crystal & symmetry & case & functional & remark & result \\
\hline
nickel germanide (210)/antimony(0001) interface & - & - & ML-r2SCAN+rVV10 & this method failed a lab check & reversible work per unit area to separate the interface into two free surfaces 0.95 J m-2 \\
Te56Si23Se12Sb9 glass & - & - & an ML model of a learned potential & - & mass density (ρ) 4.49 g/cm³ \\
Co5Fe2Si (001) surface & C222 & - & ML-RPBE & - & RPBE ΔE_ads(*N) -0.48 eV \\
amorphous Nb0.8Ti0.2O2.4 on monolayer WSe2 & - & - & ML-r2SCAN with hybrid band edges & a learned potential made the glass; this method failed a lab check & conduction band lineup (Nb0.8Ti0.2O2.4 measured from WSe2) -0.47 eV \\
Hg2AgTlAs2S6 & I222 & - & ML-r²SCAN & - & formation energy -0.25 eV per atom \\
nickel(111)/gadolinium niobate (110) & - & - & ML-r2SCAN+rVV10 with HSE06 band edges & this method failed a lab check; 4f levels left out & Ec − EF at the interface 2.03 eV \\
Al2Ga2As2O9 & Pbam & B-for-As substitution & ML-HSE & further charges may be stable & transition level ε(+/0) measured from the VBM 0.90 eV \\
MoZrBa2O6 & I4/mmm & - & ML-r2SCAN+U & - & average electron effective mass 0.69 m₀ \\
TeO2-Nb2O5 glass (29 mol% Nb2O5, balance TeO2) & - & - & ML-r2SCAN+rVV10 & a learned potential made the glass & formation energy -1.93 eV per atom \\
MoIr3 on InAlAs2(001) & - & - & ML-r2SCAN with HSE06 band edges & this method failed a lab check & Ec − EF at the interface 0.62 eV \\
antimony selenide (100)/indium monoselenide (0001) (P63/mmc) stack & - & - & ML-r2SCAN+rVV10 & this method failed a lab check & work per unit area to separate the interface into two free surfaces 0.20 J m-2 \\
Cu2GaAl11Te17S & C2/c & - & ML-HSE & - & ε∞ 6.63 \\
NaFe3Al6Si6O30Rh3F & R3m & Vac_F migration, ion charge: -1, path: the easiest & ML-HSE06 on a learned potential's paths & - & migration energy ΔEm 4.77 eV \\
InAlF6 & R-3 & - & ML-r²SCAN & - & effective mass (holes) 8.2 m₀ \\
TlThSi10 & I222 & - & ML-r2SCAN+rVV10 & - & intraband plasma frequency 3.00 eV \\
RuOCl2 (2L) & - & - & ML-r2SCAN+rVV10 & this method failed a lab check & energy per unit area required to separate the layers 0.270 J m-2 \\
amorphous Hf88Al12 oxynitride with 49% N & - & - & ML-r2SCAN+rVV10 & a learned potential made the glass & formation energy -2.66 eV per atom \\
Ga2Rh6Mg3Sb (001) surface & I4/mmm & - & ML-r²SCAN & - & ΔE_H* (r2SCAN) -0.57 eV \\
Si0.96W0.04OxNy glass (N/(N+O) = 0.25) & - & - & ML-r2SCAN+rVV10 & a learned potential made the glass & formation energy -2.37 eV per atom \\
β-AlIn0.25Ga0.75O3/β-Al1.25In0.5Ga0.25O3 on β-Al0.5In0.5GaO3(010) & - & - & an ML model of a dielectric-dependent hybrid + SOC & this method failed a lab check & conduction band lineup (β-Al1.25In0.5Ga0.25O3 measured from β-AlIn0.25Ga0.75O3) -0.15 eV \\
Ru2B3/6H-SiC(0001) stack & - & - & ML-r2SCAN with HSE06 band edges & this method failed a lab check & Ec − EF at the interface 1.10 eV \\
platinum(111)/zirconium germanate (112), fit 2 & - & - & ML-r2SCAN+rVV10 with HSE06 band edges & this method failed a lab check & Ec − EF at the interface 2.87 eV \\
Fm-3m Co2MnSn(111) on R-3m RbTbS2(10-11) & - & - & ML-r2SCAN+rVV10 & this method failed a lab check & work per unit area to separate the interface into two free surfaces 1.13 J m-2 \\
GaO1.09N0.27 in contact with 1L molybdenum diselenide & - & - & ML-r2SCAN with hybrid band edges & a learned potential made the glass; this method failed a lab check & conduction band lineup (Ga1O1.09N0.27 measured from MoSe2) -0.27 eV \\